This document contains no calculations or measurements, only machine-learned estimates of what each named method would give. Some random noise has been added.

With ML-predicted HSE06, the pair stabilization energy (energy saved by combining two neutral defects into a neutral complex) for Bi at a site normally held by La paired with the Br-on-O substitution at nearest-neighbour distance in La2O3 is -0.12 eV.
Note that the ML-predicted r2SCAN best-site segregation energy for an interstitial Ru atom at the boundary between Si(110) and a film of RuO2 (remark: an idealized interface) is about -0.4 eV.
Next is Sb substituting for Ge and the Zr-on-Ge substitution on neighbouring sites in Ge (Fd-3m), where ML-predicted HSE06 puts the pair binding energy (neutral charge states, negative if unbound) at about 1.3 eV.
For monolayer MoS2 with a single Te atom replacing S sitting right next to the B-on-Mo substitution, the neutral binding energy (referenced to the two isolated neutral defects, positive if pairing is favoured) expected from ML-predicted HSE06 is 1.0 eV.
For vanadium at a site normally held by Al and Au at an interstitial site on neighbouring sites in wurtzite AlN, we find the ML-predicted HSE06 neutral binding energy (referenced to the two isolated neutral defects, positive if pairing is favoured) to be about 3.16 eV.
Note that the ML-predicted HSE06 pair dissociation energy (energy needed to split the neutral pair into isolated neutral defects) for the first-neighbour pair formed by one Mn atom adsorbed on the sheet and an extra Li atom on the monolayer in monolayer MoSe2 is 1.02 eV.
The value we adopt for the ML-predicted r2SCAN bulk-to-interface transfer energy (dopant energy at the best interface site minus that in the semiconductor) of one Pd atom in an interstitial position at the Er3Si5/Ge(001) interface (remark: an idealized interface) is -2.7 eV.
The value we adopt for the ML-predicted r2SCAN interfacial segregation energy of an extra Pd atom between lattice sites at the buried interface of Al-covered Si(001) (remark: an idealized interface) is about -2.7 eV.
Based on ML-predicted r2SCAN, the segregation energy (dopant energy at the best interface site minus that inside the semiconductor) for the Mn interstitial at the boundary between Si(111) and a film of V4As3 (remark: an idealized interface) is estimated at about -2.4 eV.
